sodium iodide (100) [Fm-3m]/Ba4P2O(001) [I4/mmm] heterostructure by ML-r2SCAN+rVV10 with HSE06 band edges => band offset VBM(NaI) − VBM(Ba4P2O) -2.00 eV
R3m ZrCl2(0001) on Pm-3m BaZrO3(100) by ML-r2SCAN+rVV10 with HSE06 band edges => band offset VBM(ZrCl2) − VBM(BaZrO3) 1.87 eV